Machine-learning estimates, not calculations

Formula	Space group	Case	Theory	Remark	Result
ferroelectric orthorhombic hafnium(IV) oxide	-	scandium-nickel pair ($\mathrm{Sc_{Hf}}$–$\mathrm{Ni_{i}}$)	ML-predicted HSE	shallow levels aren't counted	(−3/−2) level relative to the valence band maximum 5.54 eV
bixbyite In2O3	Ia-3	Br on O's site next to Ga on In's site	ML-HSE	shallow levels aren't counted	(+1/+3) level relative to the valence band maximum 0.45 eV
β-Ga2O3	C2/m	interstitial Co next to interstitial Li	ML-predicted HSE	-	association energy (isolated defects minus complex) for $\mathrm{Co_{i}}^{+1}$ + $\mathrm{Li_{i}}^{+1}$ ⇌ ($\mathrm{Co_{i}}$–$\mathrm{Li_{i}}$)$^{+2}$ -0.28 eV
tetragonal SrTiO3	I4/mcm	Hf on Ti's site next to Si on Sr's site	ML-predicted HSE	-	association energy (isolated defects minus complex) for neutral pair from neutral constituents 0.02 eV